These calculated values have been blurred a little, so none is exact

wurtzite AlN, Ca-on-Al substitution directly beside Ca substituting for Al; approximate HSE06; +1/0 thermodynamic level below the CBM: 5.04 eV
cuprite Cu2O, Mg_Cu substitution; approximate HSE06; transition level below conduction band (+1/0): 0.64 eV
HfZrO4 (Pc), C_O-Sc_Hf pair, an ordered alloy; approximate HSE06 (remark: the host may rearrange around C_O–Sc_Hf(+5); C_O–Sc_Hf(+5) may not be converged; the host may rearrange around C_O–Sc_Hf(+3)); E_C − ε(+5/+3): 3.16 eV
m-HfO2, complex of fluorine substituting for oxygen and a missing oxygen atom; approximate HSE06; CBM-referenced depth of ε(0/-1): 0.38 eV